A fitted model's guesses for real and hypothetical materials (not first-principles results).

ML-r2SCAN+rVV10 gives the (10-1) surface of Li4Sr3Si2N6 [C2/c] an E_vac − E_VBM of 2.3 eV. ML-r2SCAN gives the (131) face of EuYSi2O7 [C2, no. 5] an E_vac − E_VBM of 6.4 eV. ML-r2SCAN gives the (100) surface of K4ZnSeO2 [P21] an E_vac − E_VBM of 2.3 eV. ML-r2SCAN+rVV10 predicts that the (01-1) face of NaLi2In3Te3S3 [P1, no. 1] has an E_vac − E_VBM of 5.7 eV. ML-r2SCAN+rVV10 predicts that the (101) face of Be2SiTe4 [I-42m, no. 121] has an E_vac − E_VBM of 5.4 eV. ML-r2SCAN gives the (12-31) face of Al(CO3)F [P-6, no. 174] an E_vac − E_VBM of 8.0 eV. ML-r2SCAN gives the (111) face of AgBeNbSe4 [C2/c, no. 15] an E_vac − E_VBM of 5.7 eV. ML-r2SCAN predicts that the (100) face of Bi2SiO5 [P2_1/c, no. 14] has an E_vac − E_VBM of 5.8 eV.